Au4Ca2CuZn3 [P-4m2] was studied in ML-r²SCAN, where its bulk modulus equals 83 GPa.

Within ML-HSE06 + SOC, In0.5625Al0.4375As0.5625Sb0.4375/InAs0.8125Sb0.1875 on InP(001) (remark: this method failed a lab check) is found to have an Ec(InAs0.8125Sb0.1875) - Ec(In0.5625Al0.4375As0.5625Sb0.4375) of -0.79 eV.

Within ML-r2SCAN+rVV10, bilayer PdBiS (remark: this method failed a lab check) is found to have a work of separation of 0.512 J/m².

Within ML-r2SCAN+rVV10, glassy Ti25.8Ta6.5O67.7 (remark: a learned potential made the glass) is found to have an E-modulus of 115 GPa.